Estimates, from a fitted model

# ML-estimated Young's modulus [GPa]; ML-estimated volume modulus [GPa]; ML-estimated heat of formation [eV per atom]; ML-estimated atomic volume Ω [Å³/atom]
Zn3C2N4: 75, 76, -0.11, 13.44
SmAl2FeGeC2: 217, 135, -0.47, 13.90
La0.32Ho2.68NbO7: 194, 138, -3.65, 13.32
GdMn6Al6: 185, 105, -0.31, 15.10
K2Rb4GeB10O20: 56, 37.2, -2.56, 13.84
C9H5PCl6 (P-1): 11.2, 9.1, -0.12, 15.87
Hf0.17Ta0.79W0.008Cr0.032C: 491, 320, -0.77, 11.16
Bi2O6S: 95, 80, -1.46, 13.52